- Pm-3n Nb3Pt(100) on Fm-3m TaC(100): ML-r2SCAN+rVV10 contact potential difference 0.55 eV
- Y2HoO4Cl in P4/mmm: ML-r²SCAN me* in the ab plane 0.54 m_0
- BaMn2C3 in Cmcm: ML-r²SCAN C12 49 GPa
- MgSc2YC in P4/mmm: ML-r²SCAN Debye temperature θD 500 K
- MgLu2Te4 in Fd-3m: ML-r2SCAN and r2SCAN+rVV10 refractive index 2.66
- Al3Ru4Si in P4/mmm: ML-r²SCAN predicted band gap with SOC 0.00 eV
- Pt3Sn(111)/baddeleyite-structured ZrO2(111) interface: ML-r2SCAN+rVV10 (remark: this method failed a lab check) Young–Dupré contact angle 117 deg
- ordered Mg0.75Zn0.25 in Pm-3m: ML-r²SCAN C11 60 GPa
- junction between Al0.875Ga0.125As0.1875P0.8125 and AlAs (substrate: GaP(001)): ML-HSE06+SOC predicted band gap Eg of AlAs 1.56 eV
- CrLa3S5 in P63/mcm: ML-r2SCAN+rVV10 C11 119 GPa
- SnSrSb2 in P-1: ML-r2SCAN+rVV10 density of states at the Fermi level 0.100 per eV per atom
- CaSrTeS in R3m: ML-r2SCAN+SOC conduction-band spin splitting Δc 0.0 meV
- NiPd6Ag2 in Fmmm: ML-r²SCAN ε2^inter(5 eV) 4.95
- CrTiThP8 in Amm2: ML-r²SCAN resistivity–mean free path product along the best axis 34.3 ×10⁻¹⁶ Ω m²
- Zn3ScRh2Hf3 in P-62m: ML-r²SCAN ε2^inter(2 eV) 18.3
- NpBa2K3S6 in C2/m: ML-r2SCAN+rVV10 shifted to the HSE06 gap absorption coefficient at 589 nm from direct transitions 0.2 per μm
- BiSn2MnY in I4mm: ML-r²SCAN N(EF) with SOC 0.433 per eV per atom
- PtAuPdAgSe4 in Pc: ML-rev-vdW-DF2 crystal density 8.97 g/cc
- Ag2P2O7 in C2/c: ML-r²SCAN C11 93 GPa
- Ac5LaN6 in C2/m: ML-r2SCAN+rVV10 shifted to the HSE06 gap absorption coefficient at 589 nm from direct transitions 15.1 per μm
- Re2SeS3 in Imm2: ML-r2SCAN and r2SCAN+rVV10 electronic polarizability volume 21.1 Å³ per formula unit
- AuNi6Cr10ZnAl16 in Amm2: ML-r²SCAN 650 nm reflectance 53.5 %
- ordered Ba0.125Sr1.875CoO3 in C2: ML-r2SCAN+U E-modulus 130 GPa
- Ga2CuCo4Y in R-3m: ML-r²SCAN energy of formation including the spin-orbit interaction -0.12 eV atom⁻¹